Surrogate-model predictions

3C-SiC [F-43m], vanadium (V, which isn't a vacancy) on Si's site next to interstitial Li / ML-predicted HSE06 / pairing energy for vanadium_Si^0 + Li_i^+ → (vanadium_Si–Li_i)^+ (energy cost of separating the pair): 0.38 eV